Estimates, from a fitted model

# ML-estimated volume per atom [Å³]; ML-estimated shear modulus [GPa]; ML-estimated temperature of fusion [kelvins]; ML-estimated energy of formation [eV per atom]; ML-estimated Debye temperature [K]
BaNiIr2O7 (Ama2) is 12.56 51 1488 -1.39 326
Mg<sub>0.8</sub>V<sub>0.2</sub>FeGe<sub>2</sub>O<sub>6</sub> is 11.24 58 1544 -2.13 507
GeS<sub>6</sub>P<sub>2</sub>N<sub>6</sub>F<sub>18</sub> is 16.33 5.6 311 -1.37 189
SnSiO<sub>3</sub> is 14.83 32.2 1144 -2.40 361
Pr<sub>6</sub>Mo<sub>10</sub>O<sub>39</sub> is 15.30 27.5 1364 -2.57 312
H24 Mn1 Na2 O36 Rb6 W6 is 12.61 13.5 724 -1.65 266
Ni<sub>2</sub>TeO<sub>3</sub>F<sub>2</sub> is 12.16 41.1 1299 -1.60 373
SrHgPd is 24.2 22.8 1095 -0.60 180
HgH<sub>4</sub>C<sub>3</sub>I<sub>2</sub>N is 17.88 4.83 487 -0.06 136
EuTiCoNiO<sub>6</sub> is 10.53 82 1760 -2.49 475
Al<sub>2</sub>Te<sub>5</sub>O<sub>16</sub> is 12.68 48.2 1189 -1.64 388
AlSb<sub>4</sub>Cl<sub>4</sub> is 31.8 7.5 561 -0.80 153
BaCBrNS is 24.3 10.6 816 -1.17 177
CdGe3H6C6BrN (P-1) is 14.54 6.6 577 0.02 195
YScGe<sub>2</sub>O<sub>7</sub> is 12.78 55 1899 -2.91 493
BH<sub>4</sub>KO<sub>3</sub>Sn<sub>6</sub> (P2<sub>1</sub>/c) is 19.23 14.2 650 -0.73 216
Sm<sub>2</sub>Co<sub>2</sub>Ag<sub>4</sub>O<sub>7</sub> is 14.14 31.8 1443 -1.68 266
GdLiTe<sub>2</sub> (R-3m) is 28.9 20.2 1532 -1.47 193
SrLi<sub>2</sub>TiS<sub>4</sub> is 20.7 21.6 1382 -1.73 319
Ca<sub>2</sub>CdFe<sub>2</sub>O<sub>6</sub> is 12.28 55 1604 -2.25 442
LiLaV<sub>4</sub>O<sub>12</sub> is 13.30 27.2 1243 -2.64 371
LiBaCrF<sub>6</sub> is 13.51 25.4 1207 -3.48 340
AuH12C2Cl3O2 is 11.50 5.1 321 -0.48 201
ClH<sub>3</sub>NTeV<sub>5</sub> is 12.23 49.5 1390 -0.66 372